# Estimates from a network trained on simulations for real and hypothetical materials (not first-principles results)

With ML-r²SCAN, we obtain for Sr3Cr3Cu2Mo3O16 [P-1, no. 2] an electron band mass of 5.0 m₀. With ML-r²SCAN, we obtain for Hf3Ti2In3 intermetallic [P63/mcm, no. 193] an E_form of -0.22 eV per atom. With ML-r²SCAN+rVV10 with HSE06 band edges, we obtain for Sc2C(01-11) (P-3m1) on a ZnS(100) (F-43m) substrate, lattice match 2 (remark: this method failed a lab check) an n-type Schottky barrier height of 1.18 eV. With ML-HSE06 with spin–orbit coupling, we obtain for the interface of In0.25Al0.625Ga0.125Sb with In0.875Al0.125As0.5625Sb0.4375, pseudomorphic on In0.125Al0.875Sb(001) (remark: this method failed a lab check) a valence band discontinuity ΔEv (positive if higher in In0.25Al0.625Ga0.125Sb) of 0.06 eV. With ML-r²SCAN+rVV10, we obtain for monolayer SnS on Mo(100) a Wad (unrelaxed) of 4.57 J/m^2. Calculations on the (10-10) surface of Ba3SrSi2O8 [P-3m1] with ML-r²SCAN yield a VBM depth below vacuum of 4.00 eV. Calculations on ScPd3(100) (Pm-3m)/KTaO3(110) (Pm-3m) with ML-r²SCAN+rVV10 (remark: this method failed a lab check) yield a work of separation per unit area of 1.61 J/m^2. With ML-HSE06, we obtain for the (20-1) face of Dy2In2I3Br2F3 [C2/c, no. 15] (from the bulk band edges) (remark: 4f levels left out) a VBM depth below vacuum of 6.11 eV. With ML-HSE06+D3, we obtain for (CH3AsH3)2RhBr4 [Cmce, no. 64] an E_form of -0.31 eV per atom. With ML-r²SCAN+rVV10 with HSE06 band edges, we obtain for P21/m MoTe2(001) on P-6m2 InSe(0001) (remark: this method failed a lab check) an n-type Schottky barrier height of 0.22 eV. With ML-r²SCAN, we obtain for InHoFe2O6 (indium holmium iron oxide) [Pmn21, no. 31] (remark: 4f levels left out) a predicted Eg of 1.69 eV. With ML-r²SCAN, we obtain for a neutral vacant tin site (Va_Sn) in Pd2Au2Sn intermetallic [Imma, no. 74] (Sn-rich limit) a ΔEf of 1.46 eV.